{"compound": "ML PtS2 in contact with Sn(100)", "method": "ML-r2SCAN+rVV10", "unrelaxed work of separation [J/m²]": 0.49}
{"compound": "monolayer MoSi2N4 on Ir(110)", "method": "ML-r2SCAN+rVV10", "unrelaxed work of separation [J/m²]": 0.77}
{"compound": "ML MoSSe (Se side down) in contact with ZrC(100)", "method": "ML-r2SCAN+rVV10", "unrelaxed work of separation [J/m²]": 0.54}
{"compound": "monolayer PtSe2 on TiN(100)", "method": "ML-r2SCAN+rVV10", "unrelaxed work of separation [J/m²]": 1.02}
{"compound": "ML PbI2 in contact with VTe2", "method": "ML-r2SCAN+rVV10", "unrelaxed work of separation [J/m²]": 0.20}
{"compound": "ML InSe in contact with IrTe2", "method": "ML-r2SCAN+rVV10", "unrelaxed work of separation [J/m²]": 0.28}
{"compound": "ML arsenene in contact with Co(0001)", "method": "ML-r2SCAN+rVV10", "unrelaxed work of separation [J/m²]": 1.54}
{"compound": "ML Sb2Te3 in contact with NiTe2", "method": "ML-r2SCAN+rVV10", "unrelaxed work of separation [J/m²]": 0.31}
{"compound": "ML ZrS2 in contact with IrO2(110)", "method": "ML-r2SCAN+rVV10", "unrelaxed work of separation [J/m²]": 0.37}
{"compound": "ML ZrNCl in contact with W(100)", "method": "ML-r2SCAN+rVV10", "unrelaxed work of separation [J/m²]": 1.16}
{"compound": "ML ZrS3 in contact with As(0001)", "method": "ML-r2SCAN+rVV10", "unrelaxed work of separation [J/m²]": 0.30}
{"compound": "ML TiS3 in contact with 1T-TaSe2", "method": "ML-r2SCAN+rVV10", "unrelaxed work of separation [J/m²]": 0.30}